# Learned estimates of DFT results for real and hypothetical materials

With ML-r2SCAN, we obtain for MgO6Tb2Zr (space group P21/c) (remark: 4f levels left out) an estimated least direct gap of 5.21 eV.
With ML-r2SCAN, we obtain for Rh5Tc4Mn (space group P4/mmm) a log moment slope with log volume of 0.95.
With ML-r²SCAN+rVV10, we obtain for Bi2K2S6U (space group C2/m) a distance to the next conduction band of its spin of 0.05 eV.
Calculations on CoGa2Zn (space group P4/mmm) with ML-r2SCAN yield a cohesive energy of 3.01 eV/atom.